amorphous Si0.41Al0.32B0.27O1.415N0.193 by ML-r²SCAN with HSE06's shift (remark: a learned potential made the glass; this method failed a lab check) -> predicted optical band gap (Tauc) 6.12 eV
amorphous Sb25Se75 by ML-r²SCAN with HSE06's shift (remark: a learned potential made the glass; this method failed a lab check) -> predicted optical band gap (Tauc) 1.20 eV
amorphous Al79Ca13Si8 oxynitride with 6% N by ML-r²SCAN with HSE06's shift (remark: a learned potential made the glass; this method failed a lab check) -> predicted optical band gap (Tauc) 5.41 eV
amorphous 56.1HfO2·22Y2O3·22ZrO2 by ML-r²SCAN with HSE06's shift (remark: a learned potential made the glass; this method failed a lab check) -> predicted optical band gap (Tauc) 5.36 eV
amorphous 78.8SiO2·18.8K2O·2.4Li2O by ML-r²SCAN with HSE06's shift (remark: a learned potential made the glass; this method failed a lab check) -> predicted optical band gap (Tauc) 6.04 eV
amorphous Ti50Zr20Ta17Ni13 oxide by ML-r²SCAN with HSE06's shift (remark: a learned potential made the glass; this method failed a lab check) -> predicted optical band gap (Tauc) 4.14 eV
amorphous 34.2In2O3·47SnO2·18.8ZrO2 by ML-r²SCAN with HSE06's shift (remark: a learned potential made the glass; this method failed a lab check) -> predicted optical band gap (Tauc) 2.63 eV
amorphous 39.9La2O3·40.6HfO2·19.6TiO2 by ML-r²SCAN with HSE06's shift (remark: a learned potential made the glass; this method failed a lab check) -> predicted optical band gap (Tauc) 4.71 eV
amorphous La44Zr32Al24 oxynitride with 37% N by ML-r²SCAN with HSE06's shift (remark: a learned potential made the glass; this method failed a lab check) -> predicted optical band gap (Tauc) 3.40 eV
amorphous In39Ge25S36 by ML-r²SCAN with HSE06's shift (remark: a learned potential made the glass; this method failed a lab check) -> predicted optical band gap (Tauc) 0.47 eV
amorphous Y11Ge4Se55Te30 by ML-r²SCAN with HSE06's shift (remark: a learned potential made the glass; this method failed a lab check) -> predicted optical band gap (Tauc) 1.02 eV
amorphous 60.9SrO·14.9Al2O3·24.1WO3 by ML-r²SCAN with HSE06's shift (remark: a learned potential made the glass; this method failed a lab check) -> predicted optical band gap (Tauc) 4.67 eV
amorphous Al62Mn29Ba9 oxide by ML-r²SCAN with HSE06's shift (remark: a learned potential made the glass; this method failed a lab check) -> predicted optical band gap (Tauc) 3.91 eV
amorphous Cr12Se20S68 by ML-r²SCAN with HSE06's shift (remark: a learned potential made the glass; this method failed a lab check) -> predicted optical band gap (Tauc) 1.80 eV
amorphous Nb69Ge5As7Sb19 by ML-r²SCAN with HSE06's shift (remark: a learned potential made the glass; this method failed a lab check) -> predicted optical band gap (Tauc) 2.64 eV
amorphous Sb42S58 by ML-r²SCAN with HSE06's shift (remark: a learned potential made the glass; this method failed a lab check) -> predicted optical band gap (Tauc) 1.69 eV